1. Eu$_5$B$_3$O$_9$F [Pnma]: ML-r2SCAN meta-GGA vibrational Helmholtz free energy at 298 K 41 meV/atom
2. LuBi3O4F4 [P1]: ML-r2SCAN with spin–orbit coupling spin-splitting parameter α of the valence band 0.130 eV Å
3. Ca$_2$Ta$_6$O$_{21}$Te$_2$ [C2/m]: ML-r2SCAN shifted to the HSE06 gap static electronic birefringence 0.08
4. BiLa$_2$As [P6$_3$/mmc]: ML-r2SCAN+rVV10 imaginary part of the interband dielectric function at 5 eV 9
5. Bi$_2$KNaO$_4$ [C2]: ML-r2SCAN meta-GGA predicted minimum direct band gap with spin-orbit coupling 2.0 eV
6. SnTa$_3$N$_4$ [Pm$\bar{3}$m]: ML-r2SCAN meta-GGA T$_D$ 325 K
7. C$_6$H$_8$BaO$_{10}$S$_2$ [P$\bar{1}$]: ML-r2SCAN shifted to the HSE06 gap n$_∞$ 1.7
8. BaCu6Ge2S8 [Pbcm]: ML-r2SCAN meta-GGA polaron binding energy for holes 28 meV